Machine-learning estimates, not calculations

According to ML-HSE06, a complex of boron on the tin site and a calcium atom occupying a tin site in rutile SnO2 has a fixed-charge binding energy (q = -2) of 0.77 eV.
According to estimated HSE06, Br on O's site next to Zr on Hf's site in monoclinic HfO2 [P21/c] has a binding energy in the neutral charge state of 0.32 eV.
At the ML-predicted HSE06 level, N substituting for O beside Hf at a Be site in wurtzite BeO [P63mc] shows a binding energy evaluated at the valence band's top of -1.71 eV.
At the ML-HSE06 level, the first-neighbour pair formed by Al substituting for Si and an interstitial Na atom in 4H-SiC shows an association energy for Al_Si(-1) + Na_i(+1) → Al_Si–Na_i(0) of 0.63 eV.
According to ML-estimated HSE06, a complex of iron at an aluminum site and zinc in place of one aluminum atom in α-Al2O3 has a binding energy, neutral complex from neutral partners of 0.78 eV.
At the ML-predicted HSE06 level, a complex of a Na interstitial and an extra, interstitial Zr atom in HfZrO4 [Pc] (an ordered alloy) shows a binding energy (positive if they attract) (Fermi level at mid-gap) of -0.33 eV.
According to ML-estimated HSE06, a vacancy left by a missing Ge atom and a single Zn atom replacing Ge side by side in germanium has a complex binding energy for total charge -2 of 0.99 eV.
According to ML-predicted HSE06, the 1NN complex of the N_O substitutional defect with Cl on the O sublattice in cubic Sc2O3 [Ia-3] has a binding energy (positive if they attract) (Cl_O(-1) + N_O(-1) → Cl_O–N_O(-2)) of -0.02 eV.
At the ML-estimated HSE06 level, Ag on W's site next to C on W's site in 2H-WSe2 [P63/mmc] shows a complex binding energy for total charge -2 of 0.64 eV.
At the estimated HSE06 level, a nearest-neighbor pair of substitutional S on the N sublattice and an Ag_Si substitution in β-Si3N4 shows a complex binding energy, Ag_Si(-3) + S_N(+1) → Ag_Si–S_N(-2) of 2.84 eV.
At the estimated HSE06 level, the nearest-neighbour pair of an interstitial N atom and an empty O lattice site in alpha-quartz SiO2 [P3221] shows a pair binding energy at total charge +1 of 3.95 eV.
At the ML-predicted HSE06 level, Ga at a site normally held by Ge paired with C on the Si sublattice at nearest-neighbour distance in zinc-blende SiGe (an ordered alloy) shows a binding energy for E_F pinned at the valence band's top of 0.24 eV.